Calculated results with some random noise added

At the approximate hybrid DFT (HSE06) level, a complex of the O vacancy and La replacing Hf in ferroelectric orthorhombic HfO₂ shows a (+1/0) defect level above the top of the valence band of 3.88 eV. At the approximate hybrid DFT (HSE06) level, a complex of H at an interstitial site and F replacing O in zircon-type ZrSiO₄ shows a (0/-1) defect level above the top of the valence band of 6.03 eV.